ML-r²SCAN gives GaLa2CON (10-11) (#166) an IP of 3.14 eV. ML-r2SCAN+U gives Cs2CuPt2O6 (#12) a formation energy of -1.06 eV/atom.